I-42d MgSiAs2(101) on I-42d AgAlSe2(101)
functional: ML-r2SCAN+rVV10 with HSE06 band edges
valence band offset (MgSiAs2 relative to AgAlSe2): 0.70 eV